Estimates for ideal, clean interfaces

We ran surrogate r²SCAN+rVV10 on the P6_3/mmc Be(0001)/Pnma YF3(101) interface (remark: this method failed a lab check: work of separation) and found that its work of separation is 0.42 J/m^2.
When the Im-3m Ta(100)/Cmcm CaAg(111) interface is calculated with surrogate r²SCAN+rVV10, the work of separation is 2.13 J/m^2.
We ran surrogate r²SCAN+rVV10 on the I4_1/amd TiO2(112)/P2/c GdTaO4(001) interface and found that its work of separation is 2.03 J/m^2.
When P6/mmm YSi2(11-20) on P21/m Ir4Si5(001) is calculated with surrogate r²SCAN+rVV10, the work of separation is 2.32 J/m^2.
When the Fdd2 Au2O3(110)/F-43m CdS(110) interface is calculated with surrogate r²SCAN+rVV10, the work of separation is 2.17 J/m^2.
We ran surrogate r²SCAN+rVV10 on the I23 Bi12SiO20(110)/Cmcm CaPtO3(110) interface and found that its work of separation is 1.79 J/m^2.
We ran surrogate r²SCAN+rVV10 on the P2_1/c Ca3WO6(10-1)/F-43m BAs(110) interface and found that its work of separation is 1.51 J/m^2.
We ran surrogate r²SCAN+rVV10 on the P6_3/mmc Ru(10-11)/C2/c Nb2O5(100) interface (remark: this method failed a lab check: work of separation) and found that its work of separation is 1.81 J/m^2.
We ran surrogate r²SCAN+rVV10 on the Pnma Co2Si(101)/P6_222 NbSi2(0001) interface and found that its work of separation is 4.69 J/m^2.
We ran surrogate r²SCAN+rVV10 on I4/mmm SrGa4(101) on P63/mmc V2GaC(10-10) and found that its work of separation is 1.65 J/m^2.
When the P6/mmm AlB2(0001)/P6_222 NbGe2(0001) interface is calculated with surrogate r²SCAN+rVV10, the work of separation is 3.2 J/m^2.
We ran surrogate r²SCAN+rVV10 on Cmcm SrSn(010) on P42/mnm TiO2(110) (remark: this method failed a lab check: work of separation) and found that its work of separation is 1.14 J/m^2.
When the P4/nmm BiOI(001)/Cmc2_1 Cs2S3(110) interface is calculated with surrogate r²SCAN+rVV10, the work of separation is 0.21 J/m^2.
When the P4/nmm ZrSiS(001)/P3_121 Se(10-10) interface is calculated with surrogate r²SCAN+rVV10 (remark: this method failed a lab check: work of separation), the work of separation is 0.23 J/m^2.
We ran surrogate r²SCAN+rVV10 on the Fm-3m HoTe(100)/Pm-3m TbMg(100) interface and found that its work of separation is 1.59 J/m^2.
We ran surrogate r²SCAN+rVV10 on the LaAlO3(11−20)–Al(001) interface (remark: this method failed a lab check: a work of adhesion's change between two substrates) and found that its work of separation is 1.33 J/m^2.
We ran surrogate r²SCAN+rVV10 on the P-3m1 Ag2F(01-11)/C2/m TiO(20-1) interface and found that its work of separation is 2.55 J/m^2.
We ran surrogate r²SCAN+rVV10 on the NbSi2(0001)–Ru(0001) interface (remark: this method has passed no lab check, and failed one on pairs that react) and found that its work of separation is 4.84 J/m^2.
When the Fm-3m HoS(100)/Fm-3m YH2(111) interface is calculated with surrogate r²SCAN+rVV10, the work of separation is 0.94 J/m^2.
When Pm-3m ThTe(111) on P63/mmc C(0001) is calculated with surrogate r²SCAN+rVV10, the work of separation is 1.09 J/m^2.
We ran surrogate r²SCAN+rVV10 on the Pm-3m ZrIr3(111)/Pm-3m NdCd(111) interface and found that its work of separation is 3.72 J/m^2.
When the Fm-3m Tl2PtCl6(111)/I4/mmm Ba2HfS4(001) interface is calculated with surrogate r²SCAN+rVV10, the work of separation is 0.42 J/m^2.
We ran surrogate r²SCAN+rVV10 on Pm-3m LaPb3(110) on F-43m ScPdSb(110) (remark: this method failed a lab check: work of separation) and found that its work of separation is 1.53 J/m^2.
When the I-4 Ti3Ge(110)/R-3 ZnSnF6(01-12) interface is calculated with surrogate r²SCAN+rVV10 (remark: this method failed a lab check: work of separation), the work of separation is 2.32 J/m^2.
We ran surrogate r²SCAN+rVV10 on the Fm-3m Au(111)/Pbcn CaNb2O6(100) interface (remark: this method failed a lab check: work of separation) and found that its work of separation is 0.57 J/m^2.
When the P6_3/mmc Ti3AlC2(0001)/P2_1/c MoO2(010) interface is calculated with surrogate r²SCAN+rVV10, the work of separation is 3.91 J/m^2.
When Pm-3m ErMg(100) on Pm-3m VRh3(100) is calculated with surrogate r²SCAN+rVV10, the work of separation is 4.33 J/m^2.
We ran surrogate r²SCAN+rVV10 on the P4/mcc NbTe4(100)/P2_1/m NbSe3(001) interface and found that its work of separation is 0.33 J/m^2.
We ran surrogate r²SCAN+rVV10 on the R-3c TeO3(11-20)/I-42m Cu2ZnGeS4(001) interface and found that its work of separation is 1.03 J/m^2.
When Fm-3m ScAs(100) on Fm-3m NiSi2(110) is calculated with surrogate r²SCAN+rVV10, the work of separation is 1.21 J/m^2.
When the CaTiO3(001)–Mo(110) interface is calculated with surrogate r²SCAN+rVV10 (remark: this method failed a lab check: a work of adhesion's change between two substrates), the work of separation is 1.96 J/m^2.
When the Pnma SrIn2O4(001)/Pm-3m TlBr(110) interface is calculated with surrogate r²SCAN+rVV10, the work of separation is 0.8 J/m^2.